# Surrogate-model predictions for known or invented materials (not calculations)

Zr₃Nb₂Sn₂Ge(010) in Ima2
functional: ML-r²SCAN
specific surface energy: 1.74 J/m^2

Mn₂CuIn₈(001) in P4/mmm
functional: ML-r²SCAN
specific surface energy: 0.65 J/m^2

TiTa2O7 in P21/c, (12-1) surface
functional: ML-r2SCAN+rVV10
specific surface energy: 1.20 J/m^2

ScY2Ir9 in R-3m, (01-12) surface
functional: ML-r²SCAN
specific surface energy: 2.14 J/m^2

Mg6Cu16Si7-type Nb₆Ni₁₆Ge₇(311)
functional: ML-r²SCAN
specific surface energy: 2.18 J/m^2

Sr2Ca(PO4)2 in R-3m, (0001) surface
functional: ML-r²SCAN
specific surface energy: 0.71 J/m^2

TmCoSn(001) in Pnma
functional: ML-r²SCAN
specific surface energy: 1.53 J/m^2

In₃Ga₂Sn₃Au₂(0001) in P3m1
functional: ML-r²SCAN
specific surface energy: 0.40 J/m^2

BaLu₂NiO₅(011) in Immm
functional: ML-r2SCAN+U
specific surface energy: 1.21 J/m^2

HfNi₄P₂(201) in P4₂/mnm
functional: ML-r²SCAN
specific surface energy: 1.92 J/m^2

Ir₂N(310) in P4₂/mnm
functional: ML-r²SCAN
specific surface energy: 1.72 J/m^2

AgVP₂Se₆(010) in P1
functional: ML-r²SCAN
specific surface energy: 0.21 J/m^2

Ta₃W₄Mo₂(0001) in P3̄m1
functional: ML-r²SCAN
specific surface energy: 3.51 J/m^2

VSb₂Se₇(010) in P1̄
functional: ML-r2SCAN+rVV10
specific surface energy: 0.21 J/m^2

MgTiCo₄(110) in F4̄3m
functional: ML-r²SCAN
specific surface energy: 2.21 J/m^2

PdTcI₆(011̄2) in R3̄
functional: ML-r2SCAN+rVV10
specific surface energy: 0.23 J/m^2